Estimates for ideal, clean interfaces

We ran ML-predicted r2SCAN+rVV10 on P63/mmc TaS2(0001) on Fd-3m ScNi2(111) and found that its interface separation energy is 2.8 J m-2.
When Pa-3 PdAs2(100) on Cmcm ZrGe2(010) is calculated with ML-predicted r2SCAN+rVV10, the interface separation energy is 2.34 J m-2.